Learned estimates of DFT results for possibly hypothetical materials (not simulated directly)

| crystal | space group | functional | permittivity at 633 nm (ε2) |
|---|---|---|---|
| tetragonal ScCo₃ | No. 121 | ML-DFT-r2SCAN | 24.1 |
| cubic BaPdAl | No. 198 | ML-DFT-r2SCAN | 17.0 |
| orthorhombic Sc₂₂VNiC₁₃ | No. 63 | ML-DFT-r2SCAN | 13.1 |
| tetragonal Ga₆Mo₅Ge | No. 87 | ML-DFT-r2SCAN | 22.7 |